Properties predicted by machine learning

With ML-r2SCAN+rVV10, we obtain for the Nb$_3$SiTe$_6$ homobilayer (remark: this method failed a lab check) a W$_{sep}$ of 0.360 J m⁻².
Calculations on the BiSe$_3$ homobilayer with ML-r2SCAN+rVV10 (remark: this method failed a lab check) yield a W$_{sep}$ of 0.335 J m⁻².
Calculations on the NaSnPO$_3$F(OH) homobilayer with ML-r2SCAN+rVV10 (remark: this method failed a lab check) yield a W$_{sep}$ of 0.565 J m⁻².
With ML-r2SCAN+rVV10, we obtain for bilayer Nb2Te6Cl (remark: this method failed a lab check) a W$_{sep}$ of 0.319 J m⁻².
Calculations on the CrSBr homobilayer with ML-r2SCAN+rVV10 (remark: this method failed a lab check) yield a W$_{sep}$ of 0.239 J m⁻².
Calculations on the MoAg$_2$S$_4$ homobilayer with ML-r2SCAN+rVV10 (remark: this method failed a lab check) yield a W$_{sep}$ of 0.247 J m⁻².
With ML-r2SCAN+rVV10, we obtain for bilayer Pd3Mn2Te2 (remark: this method failed a lab check) a W$_{sep}$ of 0.488 J m⁻².
With ML-r2SCAN+rVV10, we obtain for the Sc$_3$Te$_4$ homobilayer (remark: this method failed a lab check) a W$_{sep}$ of 0.311 J m⁻².
Calculations on bilayer Sb2S2O with ML-r2SCAN+rVV10 (remark: this method failed a lab check) yield a W$_{sep}$ of 0.352 J m⁻².
Calculations on bilayer NbFeS2 with ML-r2SCAN+rVV10 (remark: this method failed a lab check) yield a W$_{sep}$ of 0.367 J m⁻².
With ML-r2SCAN+rVV10, we obtain for the NbOSe$_2$ homobilayer (remark: this method failed a lab check) a W$_{sep}$ of 0.333 J m⁻².
Calculations on bilayer Cl2SbSe2 with ML-r2SCAN+rVV10 (remark: this method failed a lab check) yield a W$_{sep}$ of 0.243 J m⁻².
Calculations on the Sb$_2$TeS$_2$ homobilayer with ML-r2SCAN+rVV10 (remark: this method failed a lab check) yield a W$_{sep}$ of 0.298 J m⁻².
Calculations on the Mn$_2$NiTe$_4$ homobilayer with ML-r2SCAN+rVV10 (remark: this method failed a lab check) yield a W$_{sep}$ of 0.499 J m⁻².
Calculations on the NaNbCl$_6$ homobilayer with ML-r2SCAN+rVV10 (remark: this method failed a lab check) yield a W$_{sep}$ of 0.219 J m⁻².
Calculations on the Mn(OH)$_2$ homobilayer with ML-r2SCAN+rVV10 (remark: this method failed a lab check) yield a W$_{sep}$ of 0.568 J m⁻².